Values estimated by a neural network (not first-principles results).

Within ML-r2SCAN, ZrRu2IrB (P4/mmm, tetragonal) is found to have a plasma frequency of 4.0 eV.
The (101) surface of ThSi2TeSe3 (P2221) was studied in ML-r2SCAN, where its ionization energy equals 5.1 eV.
Ag2ZrCl6 (C2/m, monoclinic) was studied in ML-r2SCAN+rVV10, averaged at 300 K, where its mean hole mass equals 2.1 mₑ.
Within ML-r2SCAN, amorphous HfSiO4 with an IrW overlayer (remark: a learned potential made the glass) is found to have a unrelaxed work of separation of 1.6 J/m².